# Values estimated by a neural network for real and hypothetical materials (not calculations)

| Compound | Symmetry | Case | Theory | Result |
|---|---|---|---|---|
| CoS6I2 | P-1 | (12-1) surface | an ML model of the study of adsorption in HSE06 (starting from r2SCAN's structures) | adsorption energy of H by HSE06 0.18 eV |
| Pt4As | P4/nmm | (101) surface | an ML model of the study of adsorption in HSE06 (starting from r2SCAN's structures) | adsorption energy of Cl by HSE06 -0.60 eV |
| Lu2Sc4ReN8 | C2/m | (110) slab | ML-RPBE | adsorption energy of H by RPBE -0.56 eV |
| Hf4VFe5 | P4/mmm | (100) slab | an ML model of the study of adsorption in HSE06+D4 (starting from r2SCAN's structures) | adsorption energy of O by HSE06+D4 -2.92 eV |
| CaPdPtGe2 | P4/nmm | (102) slab | an ML model of the study of adsorption in HSE06 (starting from r2SCAN's structures) | adsorption energy of H2O by HSE06 -0.70 eV |
| MgBe2S3 | Cmc21 | (010) slab | an ML model of the study of adsorption in HSE06+D4 (starting from r2SCAN's structures) | adsorption energy of O by HSE06+D4 1.41 eV |
| PtIr3Al2 | P4/mmm | (103) slab | an ML model of the study of adsorption in HSE06+D4 (starting from r2SCAN's structures) | adsorption energy of H by HSE06+D4 -0.98 eV |
| Cu7Ni3IrPt2 | Cmcm | (131) surface | ML-r2SCAN | adsorption energy of H by r2SCAN -0.70 eV |